Figure 3. Structure of LaCa4Al3O10, whose ML-estimated static relative permittivity is 14.0.